Neither calculated nor measured, every value below is a machine-learned model's estimate of what the named method would find. Some random noise has been added.

Density functional theory with estimated HSE06 puts the defect-defect binding energy for bixbyite In2O3 with an empty O lattice site sitting right next to substitutional Cu on the In site (remark: all defects neutral) at 2.57 eV.
We report the estimated HSE06 complex binding energy (sum of the two neutral formation energies minus that of the neutral pair) for the nearest-neighbour configuration of an empty Ga lattice site and one Ba atom in place of a host Ga atom in GaAs (F-43m) as 1.3 eV.
We consider Pd occupying one Ge site next to the F interstitial in rutile GeO2, for which the estimated HSE06 binding energy (drop in energy from two distant neutral defects to one neutral pair) is 1.5 eV.
The predicted defect-pair binding energy (all species neutral, positive for attraction) for C containing the B_i defect and Ca occupying one C site as nearest neighbours, using estimated HSE06, is 6.6 eV.
What does estimated HSE06 give for the defect-defect binding energy of one C atom in an interstitial position in the first coordination shell of substitutional Bi on the La site in La2O3 (P-3m1) (remark: all defects neutral)? 4.4 eV.
Our estimated HSE06 estimate of the binding energy (cost of moving the two defects far apart, all species neutral) for the defect formed when the V_O defect captures O at an interstitial site in HfO2 (Pca21) is 7.46 eV.
We consider rock-salt MgO with an interstitial Ni atom sitting right next to the H_O substitutional defect (remark: all defects neutral), for which the estimated HSE06 pairwise binding energy is 4.3 eV.
We consider the C_O substitutional defect directly beside an extra Zn atom between lattice sites in La2O3 (P-3m1), for which the estimated HSE06 binding energy (cost of moving the two defects far apart, all species neutral) is 4.8 eV.
At the estimated HSE06 level, the binding energy (neutral pair relative to its separate neutral parts, positive if bound) for rutile TiO2 with Si at a site normally held by O sitting right next to N occupying one O site is 0.2 eV.
If you need the defect-pair binding energy for the N_O substitutional defect next to Sb on the O sublattice in rutile TiO2 (remark: all defects neutral), estimated HSE06 gives 1.4 eV.
This section concerns fluorite CaF2 containing Ti at an interstitial site and interstitial S as nearest neighbours, whose neutral binding energy (referenced to the two isolated neutral defects, positive if pairing is favoured) in estimated HSE06 is 7.0 eV.
The estimated HSE06 number for the defect-pair binding energy (all species neutral, positive for attraction) of one O atom in an interstitial position and a single O interstitial on neighbouring sites in α-quartz SiO2 is 1.45 eV.
